Estimates for ideal, clean interfaces

ML-r2SCAN+rVV10 run on PtIn₂(110)/CaBr₂(110) junction (remark: this method failed a lab check: work of separation) finished: work of separation = 0.3 J/m²
ML-r2SCAN+rVV10 run on tetragonal MoO₂(100)/ScB₂(112̄0) junction finished: work of separation = 2.8 J/m²